Calculated results with some random noise added

Formula; System; Theory; Remark; Result
monoclinic HfO2; Al dopant on a Hf site neighboring a S dopant on an O site; approximate hybrid DFT (HSE06); "Al_Hf–S_O(+7) has rearranged away from the named sites; the host may rearrange around Al_Hf–S_O(+7); Al_Hf–S_O(+7) may not be converged; the host may rearrange around Al_Hf(+1); the host may rearrange around S_O(+6); S_O(+6) may not be converged; a level of Al_Hf–S_O may be missing"; E_b for (Al_Hf-S_O)^{+7} from Al_Hf^{+1} + S_O^{+6} (isolated defects minus complex) 3.19 eV
Si; substitutional C neighboring substitutional C; approximate hybrid DFT (HSE06); -; E_b for neutral pair from neutral constituents (isolated defects minus complex) -1.31 eV